| crystal | space group | theory | bulk modulus K [GPa] |
|---|---|---|---|
| Ag4Ga4WO4(SeO4)7 | Cm | ML-r2SCAN | 46.9 |
| NaBCoWO6 | P21 | ML-r2SCAN+U | 119 |